Note: every value here is a machine-learned estimate of the named method's result; none was calculated or measured. Some random noise has been added.

The estimated r2SCAN functional places the separation energy per unit area (after relaxation, impurity kept on the side that minimizes the energy) for the Pt(111)/Al2SiO5(001) (andalusite structure) stack with Cl at 4.1 atoms per nm² between the layers (remark: not checked against measurements) at about 0.23 J/m².
Estimated r2SCAN puts the relaxed separation work for an interface holding H at 7.9 atoms per nm² between Cr(110) and N-ended antiperovskite-type Ti3AlN(001) (remark: not checked against measurements) at about 2.8 J/m².
We consider a single Ca atom replacing Si next to Ni at an interstitial site in silicon, for which the estimated HSE06 neutral-pair binding energy is 2.4 eV.
Estimated HSE06 puts the binding energy of the added interstitial for a monovacancy with one Ga substituted in its first shell in Ge (Fd-3m) after capturing an interstitial W atom (remark: all defects neutral) at 3.1 eV.
Estimated HSE06 puts the pair dissociation energy (energy needed to split the neutral pair into isolated neutral defects) for the nearest-neighbour configuration of the Bi-on-O substitution and one Pd atom in place of a host Si atom in SiO2 (P3221) at 5.65 eV.
For the interface segregation energy (referenced to the dopant inside the semiconductor, negative if the best interface site attracts it) of a single Pt interstitial at an interface site in the Na/Si(001) stack (remark: an idealized interface), estimated r2SCAN yields about -1.9 eV.
The table lists the estimated HSE06 pairwise binding energy for Ge with Al substituting for Ge sitting right next to interstitial Fe (remark: all defects neutral) as 1.6 eV.
The estimated HSE06 defect-defect binding energy for the In_Si substitutional defect next to Ba at a site normally held by Si in Si (Fd-3m) (remark: all defects neutral) is about 0.7 eV.
For an interstitial vanadium atom and a single Sr atom replacing Be in adjacent positions in the wurtzite BeO lattice, estimated HSE06 gives the pair stabilization energy (energy saved by combining two neutral defects into a neutral complex) as 0.1 eV.
